NbTa<sub>3</sub>Pr<sub>2</sub>Sb<sub>4</sub> (#40) by ML-r2SCAN => interband contribution to ε<sub>2</sub> at 5 eV 11.2
RuCoGeSi (#216) by ML-r2SCAN => interband contribution to ε<sub>2</sub> at 5 eV 9.4
Ga<sub>3</sub>BaMg (#107) by ML-r2SCAN => interband contribution to ε<sub>2</sub> at 5 eV 4.64
Mg4GaIr (P4/mmm) by ML-r2SCAN => interband contribution to ε<sub>2</sub> at 5 eV 4.93
iridium disulfide (#164) by ML-r²SCAN+rVV10 => interband contribution to ε<sub>2</sub> at 5 eV 7.33
Ti3TaSn2N2 (P3m1) by ML-r2SCAN => interband contribution to ε<sub>2</sub> at 5 eV 10.2
Ga<sub>2</sub>ScGe (#123) by ML-r2SCAN => interband contribution to ε<sub>2</sub> at 5 eV 8.27
Si<sub>11</sub>AgRu<sub>6</sub>W<sub>3</sub> (#187) by ML-r2SCAN => interband contribution to ε<sub>2</sub> at 5 eV 14.6
Zr2RhAl3 (R-3m) by ML-r2SCAN => interband contribution to ε<sub>2</sub> at 5 eV 9.3
Pt<sub>4</sub>Cu<sub>7</sub>Y<sub>2</sub>La<sub>6</sub> (#127) by ML-r2SCAN => interband contribution to ε<sub>2</sub> at 5 eV 7.01
HoRh2Si2 (I4/mmm) by ML-r2SCAN => interband contribution to ε<sub>2</sub> at 5 eV 7.29
Zn<sub>2</sub>CuNi<sub>3</sub> (#123) by ML-r2SCAN => interband contribution to ε<sub>2</sub> at 5 eV 7.38